Machine-learning estimates, not calculations

With ML-predicted r2SCAN, we obtain for N(i) with charge +3 in HfO2 (Pca21) (polar orthorhombic) a rate-limiting migration barrier of 0.9 eV.
Calculations on interstitially diffusing Ti, q = +2 in tetragonal ZrO2 with ML-predicted r2SCAN yield a hopping barrier for long-range diffusion of 2.28 eV.